Rough figures, taken from calculations and perturbed at random

We ran approximate HSE06 on Mn$_\text{Ga}$ in wurtzite gallium nitride and found that its transition level above valence band (+2/+1) is 0.9 eV.

When a F$_\text{O}$-H$_\text{i}$ pair in monoclinic zirconia is calculated with approximate HSE06, the transition level above valence band (+2/0) is 3.93 eV.

When Si on Ga's site next to Si on Ga's site in zinc-blende GaAs (F-43m) is calculated with approximate HSE06 (remark: at or just beyond a band edge in HSE06), the transition level above valence band (+2/+1) is 1.52 eV.

We ran approximate HSE06 on a N$_\text{O}$-Ta$_\text{Hf}$ pair in ferroelectric orthorhombic hafnium oxide (remark: some electrons of N_O–Ta_Hf(-4) may be the host's own; some electrons of N_O–Ta_Hf(-5) may be the host's own; N_O–Ta_Hf(-5) may not be converged) and found that its transition level above valence band (-4/-5) is 5.86 eV.

We ran approximate HSE06 on Si on C's site next to interstitial H in 4H-SiC (P63mc) and found that its transition level above valence band (+1/-1) is 2.14 eV.

When an Au$_\text{Si}$-Mn$_\text{i}$ pair in c-silicon is calculated with approximate HSE06, the transition level above valence band (0/-1) is 0.41 eV.

We ran approximate HSE06 on a Na$_\text{Ca}$-Na$_\text{Ca}$ pair in fluorite calcium fluoride and found that its transition level above valence band (+1/0) is 0.01 eV.

We ran approximate HSE06 on a F$_\text{O}$-V$_\text{Zr}$ pair in zircon-type ZrSiO$_4$ and found that its transition level above valence band (-1/-3) is 1.44 eV.